Surrogate-model predictions

{"formula": "HfZrO4", "sg": "Pc", "case": "complex of the Hf vacancy and the La_Hf substitutional defect at nearest-neighbour separation, an ordered alloy", "xc": "estimated HSE06", "binding energy (positive if they attract) (between neutral defects) [eV]": 1.22}
{"formula": "anatase TiO2", "case": "F_O-N_i complex", "xc": "ML-HSE06", "remark": "shallow levels aren't counted", "transition level above valence band (+1/0) [eV]": 2.36}
{"formula": "cuprite Cu2O", "case": "extra, interstitial carbon atom next to a potassium atom at an interstitial site", "xc": "estimated HSE06", "neutral-state association energy [eV]": 1.67}
{"formula": "4H-SiC", "case": "Mg on Si's site next to interstitial N", "xc": "ML-HSE06", "defect-pair binding energy for Mg_Si(-1) + N_i(0) → Mg_Si–N_i(-1) [eV]": 1.82}
{"formula": "C-type Y2O3", "case": "nearest-neighbor pair of Sr on the Y site and Mo replacing an Y atom", "xc": "ML-predicted HSE06", "binding energy of the -2 complex [eV]": -0.1}
{"formula": "monoclinic HfO2", "sg": "P21/c", "case": "first-neighbour pair formed by Zr at a site normally held by Hf and a single Te atom replacing O", "xc": "estimated HSE06", "binding energy for E_F pinned at mid-gap [eV]": 0.16}
{"formula": "theta-Al2O3", "sg": "C2/m", "case": "Zn on Al's site next to interstitial Cr", "xc": "surrogate HSE06", "binding energy of the neutral pair [eV]": 4.88}
{"formula": "monoclinic ZrO2", "case": "first-neighbour pair formed by the Mg-on-Zr substitution and Y occupying one Zr site", "xc": "estimated HSE06", "remark": "shallow levels aren't counted", "thermodynamic charge transition level (-1/-3) from the valence band [eV]": 1.7}
{"formula": "hexagonal La2O3", "case": "Al atom occupying a La site next to a Cl_O substitution", "xc": "estimated HSE06", "remark": "shallow levels aren't counted", "+1/0 thermodynamic level (from VBM) [eV]": 4.85}
{"formula": "α-quartz SiO2", "case": "complex of arsenic substituting for oxygen and a phosphorus atom occupying a silicon site", "xc": "ML-predicted HSE06", "remark": "shallow levels aren't counted", "location of ε(+1/0) above the valence band edge [eV]": 2.36}
{"formula": "AlN", "sg": "P63mc", "case": "interstitially diffusing Ta in charge state +1, wurtzite", "xc": "ML-HSE06", "migration barrier [eV]": 1.94}
{"formula": "β-Ga2O3", "sg": "C2/m", "case": "complex of an extra, interstitial C atom and a N interstitial", "xc": "ML-predicted HSE06", "energy released by the reaction C_i(+1) + N_i(-1) → C_i–N_i(0) [eV]": 1.82}
{"formula": "zinc-blende ZnS", "case": "complex of F at a S site and Mn at a Zn site", "xc": "estimated HSE06", "remark": "shallow levels aren't counted", "+2/+1 level, VBM-referenced [eV]": 0.13}
{"formula": "crystalline InGaZnO4, with Ga and Zn ordered in rows", "case": "Al on the In sublattice in the first coordination shell of one Mn atom in place of a host In atom", "xc": "ML-HSE06", "remark": "shallow levels aren't counted", "thermodynamic +1/0 level above the valence band [eV]": 0.94}
{"formula": "C", "sg": "Fd-3m", "case": "boron atom occupying a carbon site next to an extra, interstitial beryllium atom", "xc": "estimated HSE06", "fixed-charge binding energy for B_C(-1) + Be_i(0) → B_C–Be_i(-1) [eV]": 0.01}
{"formula": "Ge", "case": "Cd_i in charge state +2, diamond-cubic", "xc": "ML-estimated r2SCAN", "diffusion barrier [eV]": 0.52}
{"formula": "cubic BN", "case": "nearest-neighbor pair of interstitial B and substitutional Ga on the B sublattice", "xc": "ML-estimated HSE06", "fixed-charge binding energy for Ga_B(0) + B_i(+1) → Ga_B–B_i(+1) [eV]": 0.22}
{"formula": "rock-salt MgO", "case": "interstitially diffusing Pt in charge state +2", "xc": "ML-predicted HSE06", "migration barrier [eV]": 1.08}
{"formula": "bixbyite In2O3", "case": "Mo interstitial, q = +3", "xc": "ML-predicted HSE06", "hopping barrier for long-range diffusion [eV]": 1.72}
{"formula": "SrTiO3", "sg": "I4/mcm", "case": "Se in interstitial configuration with charge 0, tetragonal", "xc": "ML-r2SCAN", "energy barrier for diffusion (excluding formation) [eV]": 1.25}
{"formula": "zinc-blende CdTe", "case": "S on the Te site paired with a Te vacancy in charge state +2", "xc": "ML-predicted HSE06", "hopping barrier for long-range diffusion [eV]": 1.15}
{"formula": "diamond cubic Si", "case": "nearest-neighbor pair of an extra, interstitial Cu atom and Cl on the Si site", "xc": "ML-HSE06", "remark": "shallow levels aren't counted", "transition level above valence band (+2/+1) [eV]": 0.47}
{"formula": "LaAlO3", "case": "Bi(i) with charge +5, rhombohedral", "xc": "ML-r2SCAN", "migration energy [eV]": 2.76}
{"formula": "GaP", "case": "interstitial Ta in charge state +2, zinc-blende", "xc": "estimated r2SCAN", "energy barrier for diffusion (excluding formation) [eV]": 1.79}
{"formula": "wurtzite GaN", "case": "nearest-neighbor pair of lutetium at a gallium site and calcium on the gallium site", "xc": "estimated HSE06", "binding energy when E_F lies at the valence band's top [eV]": 0.08}
{"formula": "zircon (ZrSiO4)", "case": "nearest-neighbour pair of a single Sn atom replacing Si and the Sc_Si substitutional defect", "xc": "ML-HSE06", "binding energy (positive if they attract) (between neutral defects) [eV]": 0.05}
{"formula": "WS2", "sg": "P63/mmc", "case": "interstitial Ge [0], bulk 2H", "xc": "ML-estimated HSE06", "migration enthalpy [eV]": 0.94}
{"formula": "zinc-blende ZnSe", "sg": "F-43m", "case": "extra, interstitial K atom beside La substituting for Zn", "xc": "ML-HSE06", "charge-conserving binding energy for La_Zn(+1) + K_i(+1) + 2 e⁻ → La_Zn–K_i(0) [eV]": -0.17}
{"formula": "In0.5Ga0.5As, with In and Ga in alternate (001) planes (the real alloy is mostly random)", "case": "nearest-neighbor pair of a S_As substitution and germanium in place of one indium atom", "xc": "ML-estimated HSE06", "charge-conserving binding energy for Ge_In(+1) + S_As(+1) → Ge_In–S_As(+2) [eV]": -0.56}
{"formula": "SnO", "sg": "P4/nmm", "case": "migration of interstitial Ta, tetragonal, charge +5", "xc": "estimated r2SCAN", "migration barrier [eV]": 1.48}
{"formula": "wurtzite BeO", "sg": "P63mc", "case": "single Mg atom replacing Be in the first coordination shell of the H_i defect", "xc": "ML-estimated HSE06", "binding energy of the complex formed via Mg_Be(0) + H_i(+1) → Mg_Be–H_i(+1) [eV]": 0.21}
{"formula": "β-Si3N4", "case": "+4 state of Zr_int", "xc": "surrogate r2SCAN", "diffusion barrier [eV]": 0.72}